ML estimates for possibly hypothetical materials (not first-principles results):

an ML model of a learned potential run on amorphous Si95Al5 oxynitride with 24% N finished: mass per unit volume = 2.48 g/cm3
ML-r²SCAN run on tetragonal Nb₃Cu₂Pb₂ (I4/mmm) finished: predicted energy band gap = 0.00 eV
ML-r²SCAN run on monoclinic K₂SiTe₃(010) slab (Cc) finished: IP = 4.31 eV
ML-r²SCAN run on CdS2O7 (P21/c) finished: shear modulus = 13.6 GPa
ML-r²SCAN run on tetragonal LaAgSnO₄ (P4/nmm) finished: static k value = 18.0
ML-r²SCAN run on tetragonal Sn (I4₁/amd), dilute Ir impurity finished: enthalpy of solution from the pure element = 0.24 eV
ML-r2SCAN+rVV10 run on 60In₂O₃-21.8Y₂O₃-18.2SnO₂ glass (mol%) (remark: a learned potential made the glass) finished: density (d) = 6.43 g/cm3
ML-r²SCAN run on monoclinic K₃AsBr₆ (P2₁/c) finished: high-frequency dielectric constant ε_∞ (r2SCAN) = 3.41
ML-r²SCAN run on Y4SiSe4 (Cm) finished: average electron effective mass = 0.39 m₀
ML-r²SCAN run on hexagonal Y₄BiPPd₄ (P6̄m2) finished: electrical resistivity at 300 K = 53 μΩ-cm
ML-r2SCAN+rVV10 run on orthorhombic RbMgZrAuS₄ (Cmme), 300 K finished: k_L (no isotope scattering) = 1.12 W/m-K
ML-r2SCAN+rVV10 with HSE06 band edges run on NiSi₂ (110)–monolayer MoSe₂ interface (remark: this method failed a lab check) finished: Schottky barrier Φ_n = 0.99 eV
ML-r2SCAN+rVV10 run on hexagonal BN (0001) on a Mo₂N (001) substrate (remark: this method failed a lab check) finished: ideal work of separation (W_sep) = 0.72 J m-2
ML-r²SCAN run on orthorhombic La₂ZrS₅ (Pnma) finished: enthalpy of formation = -2.28 eV atom⁻¹
ML-r2SCAN+rVV10 run on amorphous C35K29Ti29Ni7 oxide (remark: a learned potential made the glass) finished: density (d) = 3.06 g/cm3
ML-r²SCAN run on trigonal Mn₃Co₂Ge₅ (P3̄m1) finished: plasma frequency = 3.65 eV
ML-HSE run on orthorhombic DyZr₃N₂ (Amm2) (remark: 4f levels left out) finished: predicted energy band gap = 0.00 eV
ML-r2SCAN+rVV10 with HSE06 band edges run on AlP (110)/Te (101̄0) stack finished: E_v(AlP) - E_v(Te) = -1.30 eV
ML-r2SCAN and r2SCAN+rVV10 run on orthorhombic Ba₃P₄ (Fdd2) finished: electronic part of the relative permittivity (ε_el) = 8.6
ML-HSE06+SOC run on junction between Ga₀.₉₃₇₅In₀.₀₆₂₅As and Al₀.₃₇₅Ga₀.₆₂₅As₀.₂₅P₀.₇₅, pseudomorphic on GaAs(001) (remark: this method failed a lab check) finished: E_v(In₀.₀₆₂₅Ga₀.₉₃₇₅As) - E_v(Al₀.₃₇₅Ga₀.₆₂₅As₀.₂₅P₀.₇₅) = 0.46 eV
ML-r²SCAN run on rhombohedral SrCa₂WO₆ (R3) finished: electronic part of the relative permittivity (ε_el) = 3.79
ML-r²SCAN run on Fe4Si7Ge (P6/mmm) finished: mean linear CTE at 300 K = 8.8 ppm/K
ML-r2SCAN+rVV10 with HSE06 band edges run on monoclinic ordered NaGaTe₁.₅Se₀.₅ (C2), sodium antisite on the gallium site (remark: further charges may be stable) finished: (0/-) CTL above the VBM = 0.62 eV
ML-r2SCAN with hybrid band edges run on a-Hf₀.₉Sr₀.₁O₁.₆₃N₀.₁₈/In₂AsP insulator-semiconductor interface (remark: a learned potential made the glass; this method failed a lab check) finished: CBO (Hf₀.₉Sr₀.₁O₁.₆₃N₀.₁₈ minus In₂AsP) = 2.87 eV
ML-r2SCAN with hybrid band edges run on amorphous ZrTiO4 on GaAs (remark: a learned potential made the glass; this method failed a lab check) finished: CBO (ZrTiO₄ minus GaAs) = 0.92 eV
ML-GGA-PBEsol run on tetragonal Pd₂Ni₄C (I4₁/amd) finished: predicted energy band gap = 0.00 eV
ML-r²SCAN run on tetragonal La₅Y₄Mg (P4/mmm) (remark: without LO-TO splitting) finished: highest optical phonon frequency at Γ = 160 cm^-1
ML-HSE06+SOC run on junction between Ga₀.₅In₀.₅As and In₀.₂₅Al₀.₄₃₇₅Ga₀.₃₁₂₅Sb, pseudomorphic on InAs(001) (remark: this method failed a lab check) finished: E_v(In₀.₅Ga₀.₅As) - E_v(In₀.₂₅Al₀.₄₃₇₅Ga₀.₃₁₂₅Sb) = -0.37 eV
ML-DD-RSH-CAM with spin-orbit coupling run on monoclinic Rb₂SiBr₆ (Cc) finished: predicted energy band gap = 5.46 eV
an ML model of the study of adsorption in HSE06 (starting from r2SCAN's structures) run on tetragonal Y₇Mg₆Ga₂(301) slab (I4/mmm) finished: ΔE_ads(OH) at the HSE06 level = -2.64 eV
ML-HSE run on orthorhombic Ba₂Nb₂O₇ (Cmc2₁), substitutional tungsten impurity at the niobium site (remark: further charges may be stable) finished: (+/0) CTL above the VBM = 3.74 eV
ML-r2SCAN+rVV10 run on Ge₀.₅₉B₀.₄₁O₁.₀₇₂N₀.₄₈₂ glass (remark: a learned potential made the glass) finished: Young's modulus = 67 GPa